Estimated by a model fitted to DFT

monoclinic hafnium(IV) oxide, Co_{i}-Cu_{Hf} by surrogate HSE06 (remark: shallow levels aren't counted) → E(+3/+2) - E_VBM 0.05 eV
4H-carborundum (P63mc), F_{i}-Hf_{Si} by ML-predicted HSE06 (remark: shallow levels aren't counted) → E(+1/-1) - E_VBM 1.07 eV
monoclinic gallium sesquioxide, Ti_{Ga}-P_{O} by estimated HSE06 (remark: shallow levels aren't counted) → E(+2/0) - E_VBM 2.19 eV
θ-aluminum(III) oxide (C2/m), K_{i}-C_{i} by ML-predicted HSE06 (remark: shallow levels aren't counted) → E(+3/+2) - E_VBM 1.13 eV